Machine-learning estimates, not calculations

Calculations on Bi on C's site next to Mg on Si's site in 4H-SiC in P63mc with ML-estimated hybrid DFT (HSE06) (remark: shallow levels aren't counted) yield a trap level E$_t$ − E$_v$ (0/+1) of 0.88 eV.
Calculations on the (C$_{i}$ + Be$_{i}$) complex in monoclinic hafnium(IV) oxide with estimated hybrid DFT (HSE06) (remark: shallow levels aren't counted) yield a trap level E$_t$ − E$_v$ (0/+2) of 2.74 eV.